compound	symmetry	case	theory	remark	result
Sr2TiO4(001) covered by Tl(0001)	-	-	ML-r2SCAN+rVV10	this method failed a lab check	interfacial work of separation 0.56 J/m^2
SrBa5O6	C2/m, monoclinic	lanthanum replacing strontium (LaSr)	ML-HSE	further charges may be stable	(+1/0) defect level above the top of the valence band 3.50 eV